Rough figures, taken from calculations and perturbed at random.

For an I-4 Cu₂ZnSnS₄(100)/Cmcm Ta₃N₅(110) junction, the barrier height for electrons going from Ta₃N₅ to Cu₂ZnSnS₄ at the approximate r2SCAN+rVV10 with HSE06 band edges level of theory is 0.13 eV.
According to approximate r²SCAN, the 3D migration energy barrier Em for C migration by the interstitial mechanism in LaAlO3 (R-3c, rhombohedral, charge -2) equals 2.3 eV.
For F-43m AlSb(110) on Fm-3m NiO(100), the approximate r2SCAN+rVV10 interface separation energy is about 0.52 J/m2.
Note that the approximate r²SCAN activation energy for diffusion for diffusion of the W_Ta-V_Ta complex in bcc Ta is 4.86 eV.
System: the complex formed by Ba at the Hf position and an O-site vacancy (Ba_Hf–V_O) in baddeleyite-type HfO₂ (remark: the host may rearrange around Ba_Hf(0)); functional: approximate HSE06; pairing energy (neutral defects, > 0 is attractive): 7.03 eV.
The approximate r2SCAN with HSE06 band edges number for the n-type barrier height of GaN(0001) contacted by Sc₅Pb₃ (remark: this method failed its lab check) is about 0.52 eV.
We report the approximate r²SCAN segregation energy at the most favourable site for Sc in Mo at 500 K as -0.44 eV.
Here the pairing energy (neutral defects, > 0 is attractive) for the complex formed by Cl at the O position and Sn at the Ga position (Cl_O–Sn_Ga) in monoclinic Ga₂O₃ is given by approximate HSE06 as about -0.9 eV.
With exchange and correlation described by approximate r²SCAN, the highest TS energy among impurity hops for diffusion of the Sn_Ru-V_Ru complex in Ru is 0.77 eV.
Estimated segregation energy normalized by the number of defects for a Σ5(310) grain boundary in molybdenum with oxygen replacing the host atom at the small-volume site (approximate r2SCAN (Ansatz, on a learned potential's structure, mesh ang: 24)): -2.37 eV.
According to approximate r²SCAN, the segregation energy normalized by the number of defects for a Σ13(134) grain boundary in Cu with O for its roomy atom and its tight atom taken out equals -0.9 eV.
This section concerns the F interstitial at the interface between Ge and the Si(110) substrate (2D concentration of 1.59×10¹⁴ atoms per cm²), whose impurity energy in bulk germanium relative to bulk silicon in approximate r²SCAN is 0.02 eV.
Estimated pairing energy (neutral defects, > 0 is attractive) for the complex formed by P at the N position and interstitial F (P_N–Fᵢ) in GaN (remark: F_i can rearrange into a lower defect) (approximate HSE06): about 1.02 eV.
The approximate HSE06 value of the metastable ε(2−/−) − Ev for the complex formed by substitutional Si and substitutional Sn (Si_C–Sn_C) in cubic diamond (C) (remark: Si_C–Sn_C(-2) may not be converged) is 4.72 eV.
For Cd0.0625Mg0.9375Te/Cd0.1875Mg0.8125Se0.1875Te0.8125 on Cd0.0625Mg0.9375Te(001), the barrier height for holes going from Cd₀.₀₆₂₅Mg₀.₉₃₇₅Te to Cd₀.₁₈₇₅Mg₀.₈₁₂₅Se₀.₁₈₇₅Te₀.₈₁₂₅ expected from approximate HSE06 + spin-orbit coupling is -0.1 eV.
The predicted (0 0 1) in-plane migration barrier for diffusion of the In_Ga-V_Ga complex in GaN (-3 charge state), using approximate HSE06, is about 2.8 eV.
The value we adopt for the approximate r2SCAN+rVV10 unrelaxed W_sep of monolayer Sb2Te3 on Cu(111) is 1.2 J/m2.
In this work, the p-type barrier height for Si(110) contacted by Ru₂Si, with Ge segregation (remark: this method failed its lab check) at the approximate r2SCAN with HSE06 band edges level is 0.6 eV.
